Sc2 Si3 [Fdd2] was studied in ML-r2SCAN, where its Im ε_inter at ħω = 1 eV equals 40.2.